Surrogate-model predictions

crystal & space group & case & theory & remark & result \\
\hline
ferroelectric orthorhombic hafnium oxide & - & Y$_{Hf}$-Mn$_{i}$ & ML-HSE06 & shallow levels aren't counted & (3+/4+) CTL above the VBM 1.04 eV \\
c-boron nitride & - & O$_{N}$-Ni$_{i}$ & estimated HSE06 & shallow levels aren't counted & (1-/0) CTL above the VBM 4.43 eV \\
rhombohedral LaAlO3 & R-3c & vacancy of Al next to interstitial Ni & ML-HSE06 & shallow levels aren't counted & (1-/0) CTL above the VBM 2.01 eV \\
gallium nitride & - & Ba$_{Ga}$-Nb$_{Ga}$ & estimated HSE06 & shallow levels aren't counted & (1-/0) CTL above the VBM 3.18 eV \\
monoclinic zirconia & - & Be$_{i}$-H$_{i}$ & ML-HSE06 & shallow levels aren't counted & (1+/3+) CTL above the VBM 3.25 eV \\
wurtzite beryllium oxide & - & C$_{O}$-S$_{O}$ & ML-predicted HSE06 & shallow levels aren't counted & (3+/4+) CTL above the VBM 0.98 eV \\
4H-silicon carbide & P6$_3$mc & pair made of fluorine at the carbon position and vanadium at the carbon position & ML-estimated HSE06 & shallow levels aren't counted & (1-/0) CTL above the VBM 2.75 eV \\
silicon & - & B$_{Si}$-Re$_{Si}$ & ML-HSE06 & shallow levels aren't counted & (0/1+) CTL above the VBM 0.87 eV \\
α-quartz SiO2 & P3221 & N on O's site next to Y on Si's site & ML-estimated HSE06 & shallow levels aren't counted & (1+/2+) CTL above the VBM 1.33 eV \\
sapphire (alumina) & - & Ca$_{Al}$-Li$_{Al}$ & estimated HSE06 & shallow levels aren't counted & (0/1+) CTL above the VBM 0.72 eV \\
bixbyite In2O3 & Ia-3 & C on O's site next to S on O's site & surrogate HSE06 & shallow levels aren't counted & (4+/6+) CTL above the VBM 1.19 eV \\
HfZrO4 & Pc & Te on O's site next to Y on Zr's site, an ordered alloy & estimated HSE06 & shallow levels aren't counted & (5+/7+) CTL above the VBM 0.67 eV \\
A-lanthanum oxide & - & C$_{La}$-Fe$_{i}$ & ML-estimated HSE06 & shallow levels aren't counted & (4-/3-) CTL above the VBM 4.48 eV \\
β-gallium oxide & C2/m & Li$_{Ga}$-P$_{O}$ & surrogate HSE06 & shallow levels aren't counted & (3+/5+) CTL above the VBM 1.69 eV \\
magnesium oxide & - & Ag$_{Mg}$-Hf$_{Mg}$ & ML-HSE06 & shallow levels aren't counted & (0/1+) CTL above the VBM 5.67 eV \\
rutile GeO2 & P42/mnm & Cu on Ge's site next to interstitial Li & ML-estimated HSE06 & shallow levels aren't counted & (1-/0) CTL above the VBM 1.04 eV \\
zinc oxide & - & S$_{O}$-F$_{i}$ & surrogate HSE06 & shallow levels aren't counted & (1+/3+) CTL above the VBM 0.35 eV \\
beta-silicon nitride & - & Hf$_{Si}$-In$_{Si}$ & estimated HSE06 & shallow levels aren't counted & (2-/1-) CTL above the VBM 5.13 eV \\
germanium & - & Al$_{Ge}$-Pd$_{Ge}$ & estimated HSE06 & shallow levels aren't counted & (2-/1-) CTL above the VBM 0.75 eV \\
monoclinic IGZO & P2/m & Fe$_{In}$-F$_{i}$, an ordered alloy & ML-estimated HSE06 & shallow levels aren't counted & (2-/1-) CTL above the VBM 2.94 eV \\
tetragonal hafnium silicate & I4$_1$/amd & Lu$_{Si}$-Y$_{Hf}$ & ML-HSE06 & shallow levels aren't counted & (0/1+) CTL above the VBM 0.48 eV \\
gallium arsenide & - & La$_{Ga}$-V$_{Ga}$ & estimated HSE06 & shallow levels aren't counted & (3-/2-) CTL above the VBM 0.75 eV \\
zircon (ZrSiO$_4$) & - & Na$_{Si}$-P$_{Zr}$ & ML-predicted HSE06 & shallow levels aren't counted & (0/1+) CTL above the VBM 1.28 eV \\
rutile tin dioxide & - & Ca$_{Sn}$-F$_{i}$ & ML-estimated HSE06 & shallow levels aren't counted & (2-/1-) CTL above the VBM 1.48 eV \\